Machine-learning estimates (not first-principles results)

We ran ML-r2SCAN meta-GGA on a Pd₂As/ZnTe(110) Schottky contact and found that its interfacial energy γ is 0.7 J m⁻².

When the Si₀.₅₃₁₂₅Ge₀.₄₀₆₂₅Sn₀.₀₆₂₅/Si interface (substrate: Si₀.₀₃Ge₀.₉₇(110)) is calculated with ML-HSE06+SOC (remark: this method failed a lab check), the conduction-band edge of Si above that of Si₀.₅₃₁₂₅Ge₀.₄₀₆₂₅Sn₀.₀₆₂₅ is -0.3 eV.

We ran ML-r²SCAN+rVV10 on a-P-Zr-O (cation ratio P:Zr = 63:37) (remark: a learned potential made the glass) and found that its modulus of elasticity is 66 GPa.

When amorphous zinc-germanium-selenium (13 at.% Zn, 53 at.% Ge and 34 at.% Se) is calculated with ML-r²SCAN+rVV10 (remark: a learned potential made the glass), the modulus of elasticity is 53 GPa.